Approximate values from a learned model for real and hypothetical materials:

Calculations on amorphous Si19.7Al7.6Sr7.2Ti3.4O57.2N5 with ML-r²SCAN (remark: a learned potential made the glass) yield a predicted band gap Eg including band-tail states of 2.96 eV.
With ML-r2SCAN+rVV10 with HSE06 band edges, we obtain for a Zr(0001) coating on HfSiO4(100) an electron injection barrier of 2.19 eV.
With ML-r2SCAN+rVV10 with HSE06 band edges, we obtain for a CuZn(110) coating on Hf-terminated SrHfO3(101) an electron injection barrier of 2.70 eV.
Calculations on In2ThSiO4N2 [Cmc21] with ML-HSE06 yield a predicted bandgap of 2.90 eV.
With ML-r2SCAN+rVV10, we obtain for amorphous Ge43Zn25Ga19In13 oxide (remark: a learned potential made the glass) a formation energy per atom of -1.76 eV atom⁻¹.
With ML-r2SCAN+rVV10, we obtain for the (100) surface of Cs2MnS2 [Ibam] a surface energy of 0.28 J m⁻².
Calculations on the (201) surface of Al2Ni8Sb [C2/m] with ML-RPBE yield a RPBE-calculated hydrogen adsorption energy ΔE_H* of -0.56 eV.
Calculations on V in dilute solid solution in body-centered cubic Ta with ML-r²SCAN yield a solution energy referenced to the solute's elemental chemical potential of 0.31 eV.
Calculations on the (11-1) surface of Rb6P2TeSe3S4 [P21/m] with ML-r²SCAN yield a surface energy of 0.18 J m⁻².
Calculations on an oxygen monovacancy in Co12Sr18O35 [P1] with ML-r2SCAN with HSE06 band edges (remark: further charges may be stable) yield a trap level Et − Ev (+/0) of 1.55 eV.
Calculations on InAsTe3 [C2/m] with ML-r2SCAN+rVV10 (remark: without LO-TO splitting) yield a top zone-centre optical mode of 216 1/cm.
With ML-r2SCAN+rVV10, we obtain for amorphous Sb29Pb35Si36 (remark: a learned potential made the glass) an elastic modulus of 38.2 GPa.
Calculations on Pr2O3 [Ia-3] with ML-r2SCAN+U (remark: without LO-TO splitting) yield a top zone-centre optical mode of 537 1/cm.
With ML-r²SCAN, we obtain for (Na,U)Ox-inserted amorphous SiO2/HfO2 (inserted cations: 50% Na, 50% U) (remark: a learned potential made the glass; this method failed a lab check; the HfO2 is largely crystalline) a ΔVT of -0.825 V.
With ML-r2SCAN+rVV10 with HSE06 band edges, we obtain for ScTaO4(110) on a GeS(001) substrate a valence band offset Ev(film) − Ev(substrate) of -3.22 eV.
With ML-r2SCAN+rVV10 with HSE06 band edges, we obtain for RuAs2(101) on a BaZnOS(010) substrate a valence band offset Ev(film) − Ev(substrate) of 1.85 eV.